Q: What does ML-r²SCAN give for Ba$_{3}$CdGeN$_{4}$ (P321, trigonal) (remark: without LO-TO splitting)?
A: The highest Γ-point phonon frequency is 655 cm⁻¹.

Q: What does ML-r²SCAN+U give for Bi$_{2}$Fe$_{2}$O$_{5}$ (Ima2, orthorhombic) (remark: without LO-TO splitting)?
A: The highest Γ-point phonon frequency is 596 cm⁻¹.

Task: estimate the ML-r²SCAN+U result for Ca$_{10}$(PO$_{4}$)$_{6}$Se (P-3, trigonal) (remark: without LO-TO splitting).
Answer: highest Γ-point phonon frequency 1135 cm⁻¹

Q: What does ML-r²SCAN give for MgPdTeO$_{6}$ (Pnc2, orthorhombic) (remark: without LO-TO splitting)?
A: The highest Γ-point phonon frequency is 746 cm⁻¹.